LiIn3As2Se2 (space group P-4m2)
functional: ML-r2SCAN meta-GGA
m*_pol (electron): 0.081 mₑ

B1 magnesium oxide (100)/cubic ScPtSb(110)
functional: ML-r2SCAN+rVV10 with HSE06 band edges
conduction band offset (MgO relative to ScPtSb): 2.18 eV